Estimated by a model fitted to DFT

{"compound": "zinc-blende InP", "system": "Zr on the In sublattice immediately neighbouring the Se_P substitutional defect", "method": "surrogate HSE06", "equilibrium binding energy at mid-gap [eV]": -0.43}
{"compound": "wurtzite ZnO", "space_group": "P63mc", "system": "nearest-neighbour configuration of Cu on the Zn sublattice and Ta occupying one Zn site", "method": "surrogate HSE06", "pair binding energy at total charge +1 [eV]": 0.61}
{"compound": "rutile SnO2", "system": "Si on O's site next to interstitial H", "method": "estimated HSE06", "remark": "shallow levels aren't counted", "+5/+3 level below the conduction band minimum [eV]": 1.76}
{"compound": "Ge-I", "system": "nearest-neighbor pair of a Ni interstitial and Si at a Ge site", "method": "ML-predicted HSE06", "energy lowering upon pairing, Si_Ge(0) + Ni_i(0) → Si_Ge–Ni_i(0) [eV]": 0.1}
{"compound": "TiO2", "space_group": "I41/amd", "system": "interstitial barium diffusion, anatase, charge +2", "method": "surrogate r2SCAN", "activation energy for migration [eV]": 1.09}
{"compound": "Sc2O3", "space_group": "Ia-3", "system": "interstitial F carrying total charge +1, bixbyite", "method": "ML-r2SCAN", "hopping barrier for long-range diffusion [eV]": 2.22}
{"compound": "rock-salt MgO", "system": "Zr at a Mg site beside Ge substituting for Mg", "method": "ML-estimated HSE06", "charge-conserving binding energy for Ge_Mg(-1) + Zr_Mg(0) → Ge_Mg–Zr_Mg(-1) [eV]": 1.32}
{"compound": "HfO2", "system": "As_Hf with a neighbouring V_Hf, q = -3, monoclinic", "method": "ML-HSE06", "energy barrier for diffusion (excluding formation) [eV]": 4.15}
{"compound": "bixbyite In2O3", "system": "Re at a site normally held by In adjacent to a single Sb atom replacing In", "method": "estimated HSE06", "binding energy for Re_In(+1) + Sb_In(+2) + e⁻ → Re_In–Sb_In(+2) [eV]": -0.22}
{"compound": "α-quartz GeO2", "system": "Ta_Ge substitution next to an extra, interstitial H atom", "method": "estimated HSE06", "Fermi-level-dependent binding energy at mid-gap [eV]": -0.63}
{"compound": "zinc-blende SiGe", "space_group": "F-43m", "system": "Sn on Si's site next to interstitial F, an ordered alloy", "method": "ML-predicted HSE06", "remark": "shallow levels aren't counted", "E(+1/-1) − E_VBM [eV]": 0.34}
{"compound": "zinc-blende GaAs", "system": "Li at an interstitial site immediately neighbouring the Si-on-As substitution", "method": "estimated HSE06", "stabilization energy of the pair in Si_As(-1) + Li_i(+1) → Si_As–Li_i(0) [eV]": 0.37}
{"compound": "Ga2O3", "space_group": "C2/m", "system": "N migration by the interstitial mechanism, β-phase, charge +5", "method": "surrogate r2SCAN", "diffusion barrier [eV]": 1.59}
{"compound": "alpha-quartz SiO2", "system": "Be on the Si site paired with Nb substituting for Si", "method": "ML-predicted HSE06", "fixed-charge binding energy (q = +1) [eV]": 0.97}
{"compound": "HfZrO4", "space_group": "Pc", "system": "In on Hf's site next to interstitial Hf, an ordered alloy", "method": "estimated HSE06", "remark": "shallow levels aren't counted", "E(-1/-2) − E_VBM [eV]": 5.05}
{"compound": "InGaZnO4", "space_group": "P2/m", "system": "interstitial Mn diffusion, ordered crystalline, charge +1", "method": "ML-r2SCAN", "migration barrier [eV]": 0.56}
{"compound": "cuprite Cu2O", "system": "manganese substituting for copper paired with tin substituting for copper", "method": "surrogate HSE06", "defect-pair binding energy for Mn_Cu(0) + Sn_Cu(0) → Mn_Cu–Sn_Cu(0) [eV]": 0.49}
{"compound": "α-Al2O3", "space_group": "R-3c", "system": "Sn occupying one Al site directly beside B occupying one Al site", "method": "surrogate HSE06", "binding energy (positive if they attract) (Fermi level at the conduction band's bottom) [eV]": 0.86}
{"compound": "zinc-blende GaSb", "space_group": "F-43m", "system": "first-neighbour pair formed by a single F interstitial and As occupying one Sb site", "method": "ML-HSE06", "remark": "shallow levels aren't counted", "ε(+1/-1) above the valence band maximum [eV]": 0.13}
{"compound": "zircon, ZrSiO4", "system": "interstitial Zn atoms in charge state +2", "method": "surrogate HSE06", "diffusion barrier [eV]": 0.09}
{"compound": "4H-SiC", "system": "B on C's site next to Cl on Si's site", "method": "estimated HSE06", "binding energy with pair and constituents neutral [eV]": 3.44}
{"compound": "wurtzite GaN", "system": "Ga vacancy and the N_Ga substitutional defect on neighbouring sites", "method": "ML-predicted HSE06", "binding energy when E_F lies at the valence band's top [eV]": 0.89}
{"compound": "LiTaO3", "system": "interstitial Co atoms, q = +2, rhombohedral", "method": "ML-estimated r2SCAN", "migration barrier [eV]": 1.87}
{"compound": "diamond cubic Si", "space_group": "Fd-3m", "system": "interstitial Cr next to interstitial Li", "method": "ML-estimated HSE06", "remark": "shallow levels aren't counted", "distance of the +2/+1 level below the conduction band [eV]": 0.51}